{"formula": "orthorhombic Sm₂S₃", "sg": "#62", "xc": "ML-DFT (r2SCAN)", "remark": "without LO-TO splitting", "maximum zone-center phonon frequency (no LO-TO splitting) [cm⁻¹]": 331}
{"formula": "tetragonal CaPdAs", "sg": "#109", "xc": "ML-DFT (r2SCAN)", "remark": "without LO-TO splitting", "maximum zone-center phonon frequency (no LO-TO splitting) [cm⁻¹]": 248}
{"formula": "Rb2PdSiF8", "sg": "P-1", "xc": "ML-DFT (r2SCAN)", "remark": "without LO-TO splitting", "maximum zone-center phonon frequency (no LO-TO splitting) [cm⁻¹]": 776}
{"formula": "trigonal Li₃V₅O₁₄", "sg": "#157", "xc": "ML-DFT (r2SCAN)", "remark": "without LO-TO splitting", "maximum zone-center phonon frequency (no LO-TO splitting) [cm⁻¹]": 1041}
{"formula": "rhombohedral Sc₂MnIn₂Mo", "sg": "#146", "xc": "ML-DFT (r2SCAN)", "remark": "without LO-TO splitting", "maximum zone-center phonon frequency (no LO-TO splitting) [cm⁻¹]": 250}
{"formula": "monoclinic V₂₁C₂₀H", "sg": "#12", "xc": "ML-DFT (r2SCAN)", "remark": "without LO-TO splitting", "maximum zone-center phonon frequency (no LO-TO splitting) [cm⁻¹]": 899}
{"formula": "trigonal Ca₂Y₂O₅", "sg": "#147", "xc": "ML-DFT (r2SCAN)", "remark": "without LO-TO splitting", "maximum zone-center phonon frequency (no LO-TO splitting) [cm⁻¹]": 593}
{"formula": "orthorhombic Cs₂KInSb₂", "sg": "#72", "xc": "ML-r²SCAN+rVV10", "remark": "without LO-TO splitting", "maximum zone-center phonon frequency (no LO-TO splitting) [cm⁻¹]": 159}
{"formula": "tetragonal K₂LaNb₅O₁₅", "sg": "#127", "xc": "ML-r²SCAN0", "remark": "without LO-TO splitting", "maximum zone-center phonon frequency (no LO-TO splitting) [cm⁻¹]": 963}
{"formula": "tetragonal BaZr₂O₂", "sg": "#141", "xc": "ML-DFT (r2SCAN)", "remark": "without LO-TO splitting", "maximum zone-center phonon frequency (no LO-TO splitting) [cm⁻¹]": 515}
{"formula": "orthorhombic C₁₅H₁₁NS", "sg": "#36", "xc": "ML-DFT (r2SCAN)", "remark": "without LO-TO splitting", "maximum zone-center phonon frequency (no LO-TO splitting) [cm⁻¹]": 3178}
{"formula": "tetragonal Rb₂RaTa₂O₇", "sg": "#139", "xc": "ML-DFT (r2SCAN)", "remark": "without LO-TO splitting", "maximum zone-center phonon frequency (no LO-TO splitting) [cm⁻¹]": 740}
{"formula": "rhombohedral Li₃MgBiTe", "sg": "#160", "xc": "ML-HSEsol", "remark": "without LO-TO splitting", "maximum zone-center phonon frequency (no LO-TO splitting) [cm⁻¹]": 359}
{"formula": "monoclinic Si₂Te₂SeS", "sg": "#5", "xc": "ML-r²SCAN+rVV10", "remark": "without LO-TO splitting", "maximum zone-center phonon frequency (no LO-TO splitting) [cm⁻¹]": 515}
{"formula": "Li3GeBO5", "sg": "Pna21", "xc": "ML-DFT (r2SCAN)", "remark": "without LO-TO splitting", "maximum zone-center phonon frequency (no LO-TO splitting) [cm⁻¹]": 1099}
{"formula": "ZnCrO4", "sg": "I-4", "xc": "ML-r²SCAN+rVV10", "remark": "without LO-TO splitting", "maximum zone-center phonon frequency (no LO-TO splitting) [cm⁻¹]": 1008}